Values estimated by a neural network for known or invented materials (not first-principles results).

ML-DFT-r2SCAN run on monoclinic Mg6Sc2V4O19 (C2/c, monoclinic) finished: strongest infrared line's intensity = 3432 km/mol
ML-r²SCAN+rVV10 and r²SCAN run on cubic ZnMoO4 (F-43m, cubic) finished: strongest infrared line's intensity = 3577 km/mol
ML-r²SCAN+rVV10 and r²SCAN run on cubic Ba2Al2Te2S (I213, cubic) finished: strongest infrared line's intensity = 744 km/mol
ML-DFT-r2SCAN run on Sr11Y2Si4C2N16 (P-1) finished: strongest infrared line's intensity = 4279 km/mol
ML-r²SCAN+rVV10 and r²SCAN run on orthorhombic Ba3Ga2As4 (Pnma, orthorhombic) finished: strongest infrared line's intensity = 417 km/mol
ML-DFT-r2SCAN run on monoclinic AgP2 (P21/c, monoclinic) finished: strongest infrared line's intensity = 31 km/mol
ML-r²SCAN+U and HSE06 run on monoclinic ZnCd4O5 (C2/m, monoclinic) finished: strongest infrared line's intensity = 1647 km/mol
ML-DFT-r2SCAN run on trigonal Mg3Be2Ge5SbAs9 (P3m1, trigonal) finished: strongest infrared line's intensity = 1196 km/mol
ML-r²SCAN+rVV10 and r²SCAN run on Rb8SnSb4 (Fd-3m) finished: strongest infrared line's intensity = 637 km/mol
ML-r²SCAN+rVV10 and r²SCAN run on Na4Sr2Sn3S14 (R-3m) finished: strongest infrared line's intensity = 1331 km/mol
ML-r²SCAN+U and HSE06 run on monoclinic Fr2CoTe3 (C2/m, monoclinic) finished: strongest infrared line's intensity = 146 km/mol
ML-DFT-r2SCAN run on monoclinic Na4(OH)3Br (P21/m, monoclinic) finished: strongest infrared line's intensity = 425 km/mol